A machine-learned model estimated all of the following values to approximate the stated functional; they are not calculations or measurements. Some random noise has been added.

The estimated hybrid DFT (HSE06) binding energy (positive if they attract) (between neutral defects) for an Au-on-Ge substitution neighboring a Pt-on-Ge substitution in zincblende SiGe (F-43m, an ordered alloy) is 0.44 eV.
If you need the interface segregation energy (referenced to the dopant inside the semiconductor, negative if the best interface site attracts it) for an interface between Sr (fcc) and Ge(100) containing C occupying one Ge site (remark: an idealized interface), estimated DFT (r2SCAN) gives -0.5 eV.
In the estimated hybrid DFT (HSE06) description of the O_Si–Nb_i pair in diamond cubic silicon, the pairing energy (neutral defects, positive means attraction) is about 2.0 eV.
The estimated hybrid DFT (HSE06) data give the incremental binding energy (separate cluster and interstitial minus the combined complex, all neutral) for a single N interstitial bound to the Se3V complex in Ge as 1.3 eV.
Density functional theory with estimated r2SCAN+rVV10 puts the work of separation (relaxed, with the impurity staying on whichever surface gives the lower energy) for Au(001) on β-YF3-type YF₃(111) with Cr at 0.93 monolayer coverage where the two meet (remark: this method failed a lab check: a work of adhesion's change between two substrates) at 1.2 J/m^2.
Estimated hybrid DFT (HSE06) | C on Ge's site next to Mg on Si's site in zinc-blende SiGe (F-43m, an ordered alloy) | association energy for neutral pair from neutral constituents (isolated defects minus complex) | about 1.5 eV
For the Eb for neutral defects (energy cost of separating the pair) of Ga on Si's site next to interstitial N in diamond cubic Si (Fd-3m), estimated hybrid DFT (HSE06) yields 0.9 eV.
Question: For the defect in diamond cubic Si (Fd-3m) made by adding W at an interstitial site to a complex of one vacancy and two Sn on adjoining lattice sites, what is the interstitial detachment energy (cost of moving the added interstitial far from the cluster, all species neutral) in estimated hybrid DFT (HSE06)? Answer: 2.2 eV.
Entry for one C atom in an interstitial position at the interface of YTe (relaxed from COD 9008769) on Si(111) (remark: an idealized interface): estimated DFT (r2SCAN) interface segregation energy (referenced to the dopant inside the semiconductor, negative if the best interface site attracts it) = -1.76 eV.
Estimated hybrid DFT (HSE06) | an interstitial Na atom trapped by the Be4V cluster in α-Ge | interstitial trapping energy (energy before capture minus energy after, neutral charge states throughout) | about 2.6 eV
Estimated DFT (r2SCAN) work of separation after relaxation for Mg(0001)/Ti-terminated 211 MAX-type Ti₂GaC(0001) with a sheet density of 1.4e15 C atoms per cm² between film and substrate (remark: not checked against measurements): 2.2 J/m^2.
Going by estimated DFT (r2SCAN), the bulk-to-interface segregation energy for a single Sc interstitial at the boundary between Ge(100) and a film of YGa₆ (remark: an idealized interface) should be -1.6 eV.
Result for Cd(0001) on M′-fergusonite-type YTaO₄(1̄11) with 9.4 atoms of C per square nanometre between them (remark: this method failed a lab check: a work of adhesion's change between two substrates), estimated r2SCAN+rVV10 level, work of separation: 0.6 J/m^2.
The estimated hybrid DFT (HSE06) value of the neutral-interstitial binding energy for the vacancy-dopant cluster SnV in Si with the S interstitial attached is 4.0 eV.
Based on estimated hybrid DFT (HSE06), the total binding energy for the As3BeV complex in germanium (remark: all defects neutral) is estimated at about 5.37 eV.
For a system consisting of Te on the O site neighboring a Sc interstitial defect in ceria (CeO<sub>2</sub>), the estimated hybrid DFT (HSE06) complex binding energy for neutral defects (positive means attraction) is -0.1 eV.
Density functional theory with estimated DFT (r2SCAN) puts the separation energy per unit area (after relaxation, impurity kept on the side that minimizes the energy) for NiAl(110) on rhenium diboride-type ReB₂(101̄0) with B at an areal density of 10.4 nm^-2 trapped beneath the film (remark: not checked against measurements) at 3.1 J/m^2.
